Estimated by a model fitted to DFT

monoclinic ordered Hf0.5Zr0.5O2 [No. 7], Mg-Fe pair (Mg_Zr–Fe_i), an ordered alloy
functional: estimated HSE06
remark: shallow levels aren't counted
donor level (0/+) below E_c: 3.13 eV

4H-SiC [P63mc], F on C's site next to F on Si's site
functional: estimated HSE06
remark: shallow levels aren't counted
double acceptor level (2−/−) below E_c: 0.28 eV

β-Si3N4, La-vacancy pair (La_Si–V_Si)
functional: surrogate HSE06
remark: shallow levels aren't counted
donor level (0/+) below E_c: 4.89 eV

rhombohedral perovskite AlLaO3, Nb-Si pair (Nb_La–Si_La)
functional: ML-HSE06
remark: shallow levels aren't counted
double donor level (+/2+) below E_c: 1.5 eV

AlN (aluminum nitride), Li-C pair (Li_Al–C_i)
functional: ML-predicted HSE06
remark: shallow levels aren't counted
transition level (4−/2−) below E_c: 0.55 eV

2H-WSe2 [P63/mmc], Ti on W's site next to Ti on W's site
functional: surrogate HSE06
remark: shallow levels aren't counted
acceptor level (−/0) below E_c: 1.35 eV

monoclinic HfO2 [No. 14], Ag-H pair (Ag_Hf–H_i)
functional: surrogate HSE06
remark: shallow levels aren't counted
double acceptor level (2−/−) below E_c: 3.93 eV

monoclinic InGaZnO4 (indium gallium zinc oxide) [No. 10], Zn-vacancy pair (Zn_O–V_O), an ordered alloy
functional: ML-predicted HSE06
remark: shallow levels aren't counted
double donor level (+/2+) below E_c: 1 eV

cubic Sc2O3 [No. 206], Al-vacancy pair (Al_Sc–V_O)
functional: estimated HSE06
remark: shallow levels aren't counted
double donor level (+/2+) below E_c: 1.88 eV

wurtzite GaN [P63mc], O on N's site next to Zr on Ga's site
functional: estimated HSE06
remark: shallow levels aren't counted
transition level (0/2+) below E_c: 0.17 eV

monoclinic ZrO2 [No. 14], Ba-Fe pair (Ba_Zr–Fe_i)
functional: ML-HSE06
remark: shallow levels aren't counted
transition level (+/3+) below E_c: 4.35 eV

zinc-blende GaSb [F-43m], Ga on Sb's site next to Ti on Ga's site
functional: ML-HSE06
remark: shallow levels aren't counted
acceptor level (−/0) below E_c: 0.73 eV

quartz (SiO2) [No. 154], Na-O pair (Na_Si–O_i)
functional: ML-predicted HSE06
remark: shallow levels aren't counted
acceptor level (−/0) below E_c: 5.58 eV

InP (indium phosphide), F-Ga pair (F_P–Ga_P)
functional: surrogate HSE06
remark: shallow levels aren't counted
double donor level (+/2+) below E_c: 1.02 eV

tetragonal GeO2, As-Mo pair (As_Ge–Mo_Ge)
functional: ML-predicted HSE06
remark: shallow levels aren't counted
double donor level (+/2+) below E_c: 1.18 eV